Cd2Co2MgO9Te (I41/a, #88) by ML-DFT-r2SCAN -> total infrared intensity 9572 km/mol
CaLu4O7 (Pmn21, #31) by ML-DFT-r2SCAN -> total infrared intensity 9023 km/mol